Approximate values from a learned model for possibly hypothetical materials (not simulated directly)

SrAcAlPbO6 in F-43m by ML-HSE06, of the electrons alone, at long wavelengths → birefringence 0.00
CuNi₂Ra₂ in P3̄m1, No. 164 by ML-r²SCAN → cohesive energy with spin-orbit coupling 3.2 eV/atom
La₆NOSc₂ in Fm3̄m, No. 225 by ML-r2SCAN+rVV10 → states at the Fermi level 0.9 per eV per atom
S₆SnZn₄ in C222, No. 21 by ML-r²SCAN → electron polaron mass 0.26 m_e
F₁₀Fe₂KNi in Imm2, No. 44 by ML-r2SCAN+U → highest longitudinal phonon frequency at gamma 689 cm-1
CuMgP4O12 in P-1 by ML-r2SCAN+U → lead of parallel spins over the best other order 0 meV per magnetic atom
LaPt₂Si in P6₂22, No. 180, neutral Si vacancy (V_Si), Si-rich by ML-r²SCAN → unrelaxed formation energy 2.7 eV
TiCuMo2 in Fm-3m by ML-r²SCAN → mean interband ε2 from 800 to 2500 nm 55
ClFRa in P4/nmm, No. 129 by ML-r²SCAN → r2SCAN gap without the coupling 6.1 eV
Mn₃H₆C₂S₆O₃ in P2₁/c, No. 14 by ML-r2SCAN+U+rVV10 shifted to the HSE06 gap → birefringence at long wavelengths 0.14
BiEuF₆Na in P3, No. 143 by ML-r²SCAN → magnetisation 0.60 T
Na₃Se₃TaTe in R3m, No. 160 by ML-r2SCAN+rVV10 → hole mass (in the ab plane) 3 m_e